Machine-learning estimates, not calculations

4H-SiC (space group P63mc), Sb on C's site next to interstitial Cu | surrogate HSE06 | complex binding energy, Sb_C(+1) + Cu_i(+1) → Sb_C–Cu_i(+2) -0.21 eV
monoclinic HfO2 (space group P21/c), 1NN complex of Al substituting for Hf with K occupying one Hf site | estimated HSE06 | pair binding energy for a Fermi level at mid-gap 0.35 eV
Si, interstitial Ag in charge state 0, diamond-cubic | ML-r2SCAN | activation energy for migration 0.37 eV